According to ML-HSE06 + SOC, the junction between Ga0.875Al0.125P and In0.0625Al0.5Ga0.4375As on GaSb(001) (remark: this method failed a lab check) has a band offset CBM(In0.0625Al0.5Ga0.4375As) − CBM(Al0.125Ga0.875P) of 0.34 eV.
According to ML-r2SCAN+rVV10 with HSE06 band edges, P4/mmm CoPt(001) on Pnma Sb2Se3(101) (remark: this method failed a lab check) has a barrier height ΦBn of 0.78 eV.
At the ML model of a dielectric-dependent hybrid + SOC level, the junction between PbZrO3 and SrHf0.25Ti0.75O3 on LaSc0.25In0.75O3(001) (remark: this method failed a lab check) shows a band offset CBM(SrTi0.75Hf0.25O3) − CBM(PbZrO3) of -0.61 eV.
According to an ML model of the study of adsorption in HSE06 (starting from r2SCAN+rVV10's structures), the (111) surface of In2Sr20WB6 (Fm-3m, cubic) has a H adsorption energy (HSE06) of -0.90 eV.